Within ML-r²SCAN with HSE06 band edges, Ge(111) covered by YIr₂ (remark: this method failed a lab check) is found to have an electron Schottky barrier of 0.47 eV.